Estimates, from a fitted model

Columns: ML-estimated thermal conductivity [W/(cm K)]; ML-estimated formation enthalpy per atom [eV/atom]; ML-estimated atomic volume [Å^3]; ML-estimated highest zone-center phonon frequency [cm-1]; ML-estimated Young modulus [GPa]
Cr0.2Mn0.8S | 0.0229, -0.96, 19.03, 340, 66
MgSnP2 | 0.078, -0.42, 24.7, 370, 74
CsSe3I4 | 0.0053, -0.43, 39.2, 220, 13.3
TaAg3Se4 | 0.0097, -0.45, 27.7, 260, 25.5
Ba2NiTe4O10Cl2 | 0.0115, -1.72, 18.03, 740, 54
GeSb2Zn | 0.074, -0.08, 28.1, 240, 72
Ca4Dy3ErO10 | 0.0162, -3.62, 14.31, 670, 167
Li3Te4Si2Al3S6 | 0.0177, -1.02, 24.0, 560, 45.3